Rough figures, taken from calculations and perturbed at random.

Checked the approximate r²SCAN (VASP, relaxed, spin orbit: False) segregation energy E$_{seg}$ from the bulk for B for Si in plane 2 (site 2, with 4 Si as neighbours) at a contact of amorphous Hf0.50Si0.50 on Si, sample 1 and got about -0.4 eV.
System: Sb substituting for Si on the film side of the interface between Si and amorphous Ti$_{0.50}$Si$_{0.50}$ (sample 18, site 10, coordinated by 4 Ti and 2 Si); functional: approximate r²SCAN (VASP, relaxed); segregation energy E$_{seg}$ from the bulk: -0.49 eV.
For C for Si in plane 2 (site 4, with 1 Ti and 4 Si as neighbours) at a contact of amorphous Ti0.50Si0.50 on Si, sample 7, we find the approximate r²SCAN (Ansatz, unrelaxed) segregation energy E$_{seg}$ from the bulk to be about 0.4 eV.
For Sn for Si in plane 3 (site 1, with 4 Si as neighbours) at a contact of amorphous Ti0.50Si0.50 on Si, sample 14 (remark: the film changed), we find the approximate HSE06 + SOC segregation energy E$_{seg}$ from the bulk to be about -0.34 eV.
Density functional theory with approximate HSE06 + SOC puts the segregation energy E$_{seg}$ from the bulk for substitutional Ga on Si site 3 (1 Ti and 4 Si neighbors) in layer 2 of the a-Ti$_{0.50}$Si$_{0.50}$/Si interface (sample 7) at -1.33 eV.
For reference, the approximate HSE06 + SOC segregation energy E$_{seg}$ from the bulk for the P-for-Si substitution at plane 4, site 1 (4-fold coordinated by Si) in a-Co$_{0.50}$Si$_{0.50}$-on-Si contact sample 1 is -1.03 eV.
Note that the approximate r²SCAN (VASP, relaxed, k points: 4) segregation energy E$_{seg}$ from the bulk for a substitutional sulfur impurity at the a-Ti$_{0.33}$(Si,Ge)0.67-on-Si$_{0.5}$Ge$_{0.5}$ contact (sample 4, atomic plane 4, Si site 1, first shell of 1 Ge and 3 Si) is -0.19 eV.
Density functional theory with approximate HSE06 + SOC puts the segregation energy E$_{seg}$ from the bulk for P substituting for Si on the film side of the interface between Si and amorphous Co$_{0.50}$Si$_{0.50}$ (sample 1, site 2, coordinated by 4 Co and 2 Si) at about -0.58 eV.
If you need the segregation energy E$_{seg}$ from the bulk for substitutional Ga at Ge site 15, coordinated by 6 Ti, 1 Ge and 1 Si, on the film side of the a-Ti$_{0.50}$(Si,Ge)0.50/Si$_{0.5}$Ge$_{0.5}$ interface (wide sample 3), approximate HSE06 + SOC gives about -0.41 eV.
For Sb in a void of the film (site 2, with 4 Zr and 5 Si as neighbours) at a contact of amorphous Zr0.50Si0.50 on Si, sample 2, the approximate r²SCAN (VASP, relaxed) segregation energy E$_{seg}$ from the bulk is -0.89 eV.
Result for sample 4 of the a-Ti$_{0.50}$(Si,Ge)0.50/Si$_{0.5}$Ge$_{0.5}$ contact stack with B in place of Si in the amorphous layer (site 4, coordination shell of 3 Ti, 2 Ge and 2 Si), approximate r²SCAN (VASP, relaxed) level, segregation energy E$_{seg}$ from the bulk: -0.7 eV.
